K2Mn(SO4)F3 (space group Pbcn), (111)-oriented surface / ML-r2SCAN+U+rVV10 / ionization potential: 5.80 eV
AgCd2GaS4 (space group I-42m), (101)-oriented surface / ML-DFT-r2SCAN / ionization potential: 5.96 eV